Predictions of a model fitted to DFT for real and hypothetical materials (not first-principles results):

Cu2BrF3 (C2/m) | ML-r²SCAN+rVV10 | predicted minimum direct band gap: 0.82 eV
Ba3Ge2P4 (C2/c), temperature: 300 K | ML-r²SCAN+rVV10 | κph with boundary scattering for 100 nm grains: 1.10 W/(m K)
In3AlAs4 (P-43m), substitutional Mg on the In site (MgIn), at the allowed chemical potentials that minimize its formation energy | ML-r²SCAN+rVV10 with HSE06 band edges (remark: further charges may be stable) | defect formation energy at the valence band maximum (q = 0): 0.95 eV
Ba2PdPtGa6 (P42/mmc) | ML-r²SCAN | interband ε2 at 0.5 eV: 44.7